Surrogate-model predictions

According to ML-predicted r2SCAN+rVV10, the CuAu(110)/FeRh(110) interface has a work of separation per unit area of 3.32 J/m^2.

At the ML-predicted r2SCAN+rVV10 level, a Pb(001) coating on BaO-terminated BaTiO3(001) (cubic perovskite type) (remark: this method failed a lab check: a work of adhesion's change between two substrates) shows an interface separation energy of 0.4 J/m^2.